Machine-learning estimates, not calculations

monoclinic HfO<sub>2</sub>, Be–Li defect pair (Be<sub>i</sub>–Li<sub>i</sub>)
functional: estimated hybrid DFT (HSE06)
complex binding energy (positive means attraction) for neutral defects: 0.47 eV

α-quartz GeO<sub>2</sub> in P3<sub>1</sub>21, F–Ga defect pair (F<sub>O</sub>–Ga<sub>Ge</sub>)
functional: ML-estimated hybrid DFT (HSE06)
remark: shallow levels aren't counted
donor level (1+/0) above E<sub>v</sub>: 0.47 eV

Si, Mo–Li defect pair (Mo<sub>Si</sub>–Li<sub>i</sub>)
functional: surrogate hybrid DFT (HSE06)
remark: shallow levels aren't counted
triple donor level (3+/2+) above E<sub>v</sub>: 0.07 eV

hexagonal La<sub>2</sub>O<sub>3</sub>, F–Na defect pair (F<sub>O</sub>–Na<sub>La</sub>)
functional: surrogate hybrid DFT (HSE06)
remark: shallow levels aren't counted
transition level (1−/3−) above E<sub>v</sub>: 5.21 eV

β-Si<sub>3</sub>N<sub>4</sub>, Br–In defect pair (Br<sub>N</sub>–In<sub>Si</sub>)
functional: ML-predicted hybrid DFT (HSE06)
remark: shallow levels aren't counted
transition level (1−/3−) below E<sub>c</sub>: 0.07 eV

β-Ga<sub>2</sub>O<sub>3</sub> in C2/m, Li–Ni defect pair (Li<sub>Ga</sub>–Ni<sub>i</sub>)
functional: surrogate hybrid DFT (HSE06)
remark: shallow levels aren't counted
donor level (1+/0) above E<sub>v</sub>: 0.94 eV

3C-SiC in F-43m, Nb interstitial migration, q = +2
functional: estimated DFT (r2SCAN)
migration barrier: 2.07 eV

wurtzite GaN in P63mc, Na on Ga's site next to S on N's site
functional: surrogate hybrid DFT (HSE06)
remark: shallow levels aren't counted
donor level (1+/0) above E<sub>v</sub>: 0.38 eV

ZnO, Ge–N defect pair (Ge<sub>Zn</sub>–N<sub>i</sub>)
functional: surrogate hybrid DFT (HSE06)
remark: shallow levels aren't counted
double donor level (2+/1+) above E<sub>v</sub>: 0.43 eV

cubic Sc<sub>2</sub>O<sub>3</sub>, Cu–N defect pair (Cu<sub>i</sub>–N<sub>i</sub>)
functional: surrogate hybrid DFT (HSE06)
remark: shallow levels aren't counted
transition level (5+/4+) above E<sub>v</sub>: 0.07 eV

alpha-Al2O3 in R-3c, Be on Al's site next to interstitial Co
functional: ML-estimated hybrid DFT (HSE06)
complex binding energy (positive means attraction) for Fermi level at the valence band maximum: 0.02 eV

hexagonal BN, W–Y defect pair (W<sub>B</sub>–Y<sub>B</sub>)
functional: estimated hybrid DFT (HSE06)
complex binding energy (positive means attraction) for W<sub>B</sub><sup>2+</sup> + Y<sub>B</sub><sup>0</sup> -> (W<sub>B</sub>–Y<sub>B</sub>)<sup>2+</sup>: 0.8 eV